Properties predicted by machine learning for possibly hypothetical materials (not first-principles results).

With ML-r²SCAN shifted to the HSE06 gap, we obtain for LiYTiO₄ (P4/nmm) an ordinary refractive index at 589 nm of 2.04.
With ML-r²SCAN+rVV10 shifted to the HSE06 gap, we obtain for CsKNa₂Te₂ (P4mm) an ordinary refractive index at 589 nm of 2.17.
With ML-r²SCAN shifted to the HSE06 gap, we obtain for W₂SiO₆ (P6₃/mmc) an ordinary refractive index at 589 nm of 2.82.
With ML-r²SCAN+rVV10 shifted to the HSE06 gap, we obtain for Cs₂Se₂ (P-62m) an ordinary refractive index at 589 nm of 1.87.
With ML-r²SCAN+rVV10 shifted to the HSE06 gap, we obtain for anti-La2O3-type Mg₃Sb₂ an ordinary refractive index at 589 nm of 4.25.
Calculations on RbAtCl₂ (R-3m) with ML-r²SCAN shifted to the HSE06 gap with spin–orbit coupling yield an ordinary refractive index at 589 nm of 1.67.
With ML-r²SCAN+rVV10 shifted to the HSE06 gap, we obtain for CsRbNaAs (P-3m1) an ordinary refractive index at 589 nm of 3.01.
With ML-r²SCAN+U+rVV10 shifted to the HSE06 gap, we obtain for RaCoCl₄ (I4₁/amd) an ordinary refractive index at 589 nm of 1.70.
Calculations on Pb₅Zr₃Hf₂O₁₅ (R3m) with ML-r²SCAN shifted to the HSE06 gap yield an ordinary refractive index at 589 nm of 2.39.
Calculations on Ac₃WO₆ (R-3) with ML-r²SCAN+U shifted to the HSE06 gap yield an ordinary refractive index at 589 nm of 2.23.
With ML-r²SCAN shifted to the HSE06 gap, we obtain for FrRaF6 (R-3) an ordinary refractive index at 589 nm of 1.67.
Calculations on Sr₂Ag₂AsP (P-6m2) with ML-r²SCAN shifted to the HSE06 gap yield an ordinary refractive index at 589 nm of 4.05.